Ti3Ir/AlGaAs2(001) contact; ML-r2SCAN with HSE06 band edges (remark: this method failed a lab check); n-type SBH 0.81 eV
ZrC(110)–CoAl(110) interface; ML-r2SCAN+rVV10 (remark: this method failed a lab check); work of separation (WoS) 3.83 J m⁻²
Ba3Co8CuGe4O24 [P1]; ML-r2SCAN+U+rVV10; estimated band gap E_g 1.44 eV
WSSe monolayer (Se side down) contacted by Sn(101); ML-r2SCAN+rVV10; unrelaxed work of separation W_sep 0.36 J m⁻²
bcc wolfram, dilute Mn dopant; ML-r²SCAN; impurity solution energy relative to its pure element 0.63 eV
CaN9Sc2Ti6 [Pmma, orthorhombic]; ML-r²SCAN; shear modulus μ 178 GPa
HgCd7Te8 [F-43m], La on Hg's site, in the growth that favours it most; ML-r2SCAN+rVV10 with HSE06 band edges (remark: further charges may be stable); formation energy with the Fermi level at midgap 1.50 eV
Ga2O2Sr [R-3m, rhombohedral]; ML-r²SCAN; κ_L (avg., isotopically pure, 300 K, r2SCAN-BTE) 7.0 W/m·K